Estimates, from a fitted model

Each compound, then its ML-estimated direct gap [eV]
H2I7O3: 1.30
Rb2Sn3S11: 2.77
AsH9PtC3Cl2 (space group P21/c): 4.24
CsCaSbS4 (space group Pnma): 3.04
Sr3Ag2Sn2Te8: 0.96